Estimated by a model fitted to DFT

We ran ML-estimated r2SCAN on diffusion of interstitial Sb in rutile titania in P4$_2$/mnm, No. 136 (triply positive) and found that its migration barrier is 1.56 eV.
We ran surrogate HSE06 on the Si–P complex (SiN–PGa) in wurtzite gallium(III) nitride in P6$_3$mc, No. 186 and found that its E$_b$ (Fermi level in the middle of the gap, > 0 is attractive) is 2.02 eV.
We ran surrogate HSE06 on Ba on Zr's site next to Si on Zr's site in monoclinic ZrO2 in P21/c (remark: shallow levels aren't counted) and found that its transition level ε(0/2-) measured down from the CBM is 3.32 eV.
When vacancy-assisted diffusion of substitutional S on N sites in β-silicon nitride in P6$_3$/m, No. 176 (net charge 0) is calculated with estimated r2SCAN, the migration barrier is 5.19 eV.
We ran ML-predicted HSE06 on the Sn–Fe complex (SnZn–FeZn) in zincite (zinc(II) oxide) and found that its E$_b$ (neutral pair from neutral constituents, > 0 is attractive) is 0.17 eV.
We ran estimated HSE06 on C on Se's site next to N on Se's site in 2H-WSe2 in P63/mmc and found that its E$_b$ (Fermi level in the middle of the gap, > 0 is attractive) is -0.01 eV.
We ran estimated HSE06 on a vacancy of O next to interstitial vanadium (V, which isn't a vacancy) in cubic Y2O3 in Ia-3 (remark: shallow levels aren't counted) and found that its transition level ε(3+/2+) measured from the VBM is 2.94 eV.
We ran surrogate HSE06 on P on Si's site next to interstitial Cu in diamond cubic Si in Fd-3m and found that its E$_b$ (neutral pair from neutral constituents, > 0 is attractive) is 0.45 eV.
When B migration by the vacancy mechanism in NiSi2 in Fm-3m (fluorite-type, on Ni's site, paired with a vacancy of Ni) is calculated with ML-estimated r2SCAN, the migration barrier is 2.55 eV.
We ran surrogate HSE06 on the O–H complex (O$_{i}$–H$_{i}$) in wurtzite aluminum nitride and found that its E$_b$ (neutral pair from neutral constituents, > 0 is attractive) is 2.04 eV.
We ran ML-HSE06 on the Cr–Fe complex (Cr$_{i}$–Fe$_{Ga}$) in monoclinic gallia and found that its E$_b$ (Fe$_{Ga}$ (q = 0) + Cr$_{i}$ (q = +3) → (Fe$_{Ga}$-Cr$_{i}$) (q = +3), > 0 is attractive) is 0.08 eV.
When the Mg–C complex (MgGa–CP) in 3C-gallium(III) phosphide is calculated with surrogate HSE06 (remark: shallow levels aren't counted), the transition level ε(-/2-) measured from the VBM is 0.42 eV.
When the As–Al complex (AsO–AlHf) in hafnon (hafnium orthosilicate) is calculated with estimated HSE06, the E$_b$ (neutral pair from neutral constituents, > 0 is attractive) is 3.37 eV.
When diffusion of interstitial N in polar orthorhombic hafnium dioxide in Pca2$_1$, No. 29 (net charge +5) is calculated with ML-r2SCAN, the migration barrier is 1.06 eV.
We ran estimated HSE06 on the Mn–Sn complex (Mn$_{i}$–Sn$_{Ga}$) in zinc-blende gallium(III) arsenide (remark: shallow levels aren't counted) and found that its transition level ε(2+/+) measured from the VBM is 0.55 eV.
We ran surrogate HSE06 on the P–Nb complex (PZn–NbZn) in zinc telluride in F-43m, No. 216 and found that its E$_b$ (Nb$_{Zn}$ (q = +1) + P$_{Zn}$ (q = +1) → (Nb$_{Zn}$-P$_{Zn}$) (q = +2), > 0 is attractive) is -0.07 eV.
When Ga on Si's site next to P on O's site in α-quartz SiO2 in P3221 is calculated with surrogate HSE06, the E$_b$ (Ga$_{Si}$ (q = 0) + P$_{O}$ (q = +2) → (Ga$_{Si}$-P$_{O}$) (q = +2), > 0 is attractive) is 4.63 eV.
We ran estimated HSE06 on O migration by the interstitial mechanism in AlAs in F-43m (zinc-blende, charge 0) and found that its migration barrier is 2.24 eV.
When vacancy-assisted diffusion of substitutional N on Mo sites in bcc molybdenum in Im-3m, No. 229 is calculated with surrogate r2SCAN, the migration barrier is 1.37 eV.
We ran surrogate HSE06 on the C–Cu complex (C$_{i}$–Cu$_{Ca}$) in fluorite calcium fluoride and found that its E$_b$ (Cu$_{Ca}$ (q = -1) + C$_{i}$ (q = +1) → (Cu$_{Ca}$-C$_{i}$) (q = 0), > 0 is attractive) is 2 eV.
When Ta migration by the interstitial mechanism in SiC in P63mc (4H, charge +2) is calculated with estimated r2SCAN, the migration barrier is 2.18 eV.
When S on O's site next to Sr on Sn's site in alpha-SnO in P4/nmm is calculated with ML-HSE06, the E$_b$ (S$_{O}$ (q = 0) + Sr$_{Sn}$ (q = 0) + h⁺ → (S$_{O}$-Sr$_{Sn}$) (q = +1), > 0 is attractive) is 0.08 eV.
When vacancy-assisted diffusion of substitutional Ta on Ga sites in zinc-blende gallium antimonide in F-43m, No. 216 (doubly positive) is calculated with surrogate r2SCAN, the migration barrier is 1.92 eV.
When the Ga–F complex (GaN–FO) in sinoite (disilicon dinitride oxide) is calculated with ML-estimated HSE06 (remark: shallow levels aren't counted), the transition level ε(0/-) measured from the VBM is 3.81 eV.